Rough figures, taken from calculations and perturbed at random

m-HfO2, N–H complex (N_O–H_i) by approximate hybrid DFT (HSE06) → E_bind (N_O^- + H_i^- -> (N_O-H_i)^2-, positive = bound) 0.35 eV